Estimates for ideal, clean interfaces

When Fm-3m YH2(110) on P4/mmm TaRu(101) is calculated with ML-estimated r2SCAN+rVV10, the work of separation is 2.31 J m⁻².

We ran ML-estimated r2SCAN+rVV10 on TiGa3(101) on PbTi3O7(001) (remark: this method failed a lab check: work of separation) and found that its work of separation is 1.27 J m⁻².

When FeCo(110) on Mo3Te4(01-12) is calculated with ML-estimated r2SCAN+rVV10, the work of separation is 1.49 J m⁻².

We ran ML-estimated r2SCAN+rVV10 on Ni3Sn4(001) on CaAg(111) and found that its work of separation is 1.81 J m⁻².

When LaNi2(100) on VP(10-10) is calculated with ML-estimated r2SCAN+rVV10, the work of separation is 3 J m⁻².

When Au(100) on Ac2O3(0001) is calculated with ML-estimated r2SCAN+rVV10 (remark: this method failed a lab check: work of separation), the work of separation is 1.42 J m⁻².

When LiF(100) on NiBr2(0001) is calculated with ML-estimated r2SCAN+rVV10, the work of separation is 0.24 J m⁻².

We ran ML-estimated r2SCAN+rVV10 on La2O2Se(0001) on hexagonal CdS(10-10) and found that its work of separation is 0.88 J m⁻².

When TiRu(111) on Cu3Al(001) is calculated with ML-estimated r2SCAN+rVV10, the work of separation is 3.79 J m⁻².

When MgCu2(110) on fcc Co(110) is calculated with ML-estimated r2SCAN+rVV10, the work of separation is 3.78 J m⁻².

We ran ML-estimated r2SCAN+rVV10 on Pm-3m Ti3AlN(110) on Cmcm BaPd(010) and found that its work of separation is 1.7 J m⁻².

We ran ML-estimated r2SCAN+rVV10 on the W(110)/La2SiO5(100) (X1 oxyorthosilicate type) interface (remark: this method failed a lab check: a work of adhesion's change between two substrates) and found that its work of separation is 1.4 J m⁻².